Calculated results with some random noise added

Task: estimate the approximate hybrid DFT (HSE06) result for F(i) in wurtzite gallium nitride (P63mc, #186) (remark: F_i can rearrange into a lower defect).
Answer: (1-/1+) charge transition level above the VBM 1.47 eV

Task: estimate the approximate DFT (r2SCAN) result for As diffusing interstitially in yttrium oxyfluoride (YOF) (R-3m, #166) (rhombohedral, singly negative) (remark: The lowest form's or the saddle's largest moves, in the smaller cell and then in HSE06, add up to over 0.8 Å, so HSE06's value is less sure).
Answer: migration barrier for 3D diffusion 1.1 eV

Q: What does approximate DFT (r2SCAN) give for B diffusing interstitially in hafnium oxide (HfO2) (P21/c, #14) (monoclinic, triply positive)?
A: The energy barrier for migration along [0 0 1] is 0.1 eV.

Task: estimate the approximate hybrid DFT (HSE06) result for the Au(Si)–Mn(i) pair in diamond cubic silicon (Fd-3m, #227).
Answer: binding energy E_b (energy released on pairing) for Fermi energy at the conduction band edge 1.96 eV

Q: What does approximate DFT (r2SCAN) give for H diffusing interstitially in disilicon dinitride oxide (Si2N2O) (Cmc21, #36) (orthorhombic, singly negative)?
A: The energy barrier for migration along [0 1 0] is 0.62 eV.

Q: What does approximate DFT (r2SCAN) give for N migration by the interstitial mechanism in InGaZnO4 (P2/m) (ordered crystalline, charge +3)?
A: The energy barrier for migration along [0 1 0] is 1.39 eV.

Task: estimate the approximate hybrid DFT (HSE06) result for the Ge(Si)–V(O) pair in α-quartz silica (P3221, #154).
Answer: acceptor ionization energy (1-/0) 6.84 eV

Task: estimate the approximate hybrid DFT (HSE06) result for the Ge(Y)–N(O) pair in cubic yttrium oxide.
Answer: binding energy E_b (energy released on pairing) for (Ge(Y)-N(O))^{•••} formed from Ge(Y)^{•} + N(O)^{••} 0.63 eV